These calculated values have been blurred a little, so none is exact.

Density functional theory with approximate HSE06 hybrid DFT puts the segregation energy (from the interior of GaN) for S_N at the Al$_{0.25}$Ga$_{0.75}$N/GaN(0001) interface (2.85×10¹⁴ per cm²) at -0.03 eV.
If you need the segregation energy (from the interior of Si) for interstitial H at the Si$_{0.5}$Ge$_{0.5}$/Si(110) interface (0.6×10¹⁴ per cm²) (remark: the alloy is an ordered stand-in), approximate r2SCAN meta-GGA gives about 0.00 eV.
Approximate HSE06 hybrid DFT predicts the segregation energy (from the interior of Ge) for substitutional Tl on Ge or Si sites at the Ge/Si(111) interface (1.95×10¹⁴ per cm²) to be 0.0 eV.
We consider Sb_N at the In$_{0.25}$Ga$_{0.75}$N/GaN(0001) interface (0.71×10¹⁴ per cm²), for which the approximate r2SCAN meta-GGA segregation energy (from the interior of In0.25Ga0.75N) is about 0.1 eV.
Density functional theory with approximate r2SCAN meta-GGA puts the segregation energy (from the interior of In0.25Ga0.75As) for Sn substituting for Ga or In at the In$_{0.25}$Ga$_{0.75}$As/GaAs(001) interface (1.56×10¹⁴ per cm²) at 0.07 eV.
In the case of interstitial Cu at the GaP/Si(001) interface (1.69×10¹⁴ per cm²), the segregation energy (from the interior of GaP) from approximate r2SCAN meta-GGA is about -0.76 eV.
The approximate r2SCAN meta-GGA number for the segregation energy (from the interior of Si) of Li as an interstitial at the interface of Ge on Si(001) (0.84×10¹⁴ per cm²) is -0.02 eV.
If approximate r2SCAN meta-GGA is used for Ge substituting for Al or Ga at the Al$_{0.25}$Ga$_{0.75}$N/GaN(0001) interface (2.85×10¹⁴ per cm²), the resulting segregation energy (from the interior of Al0.25Ga0.75N) is -0.08 eV.
Applied to interstitial Li at the Ge/Si(001) interface (0.84×10¹⁴ per cm²), approximate r2SCAN meta-GGA gives the segregation energy (from the interior of Si) as 0.0 eV.
Approximate HSE06 hybrid DFT predicts the segregation energy (from the interior of GaSb) for Ge_Ga at the InAs/GaSb(001) interface (1.33×10¹⁴ per cm²) to be about 0.0 eV.
